Learned estimates of DFT results for known or invented materials.

ML-DFT (r2SCAN) run on monoclinic Ir2Os4Hf3Pd3 in P2/m, No. 10 finished: bulk resistivity at room temperature = 22.4 μΩ cm
ML-DFT (r2SCAN) run on W12C12H in P-6m2 finished: bulk resistivity at room temperature = 12.8 μΩ cm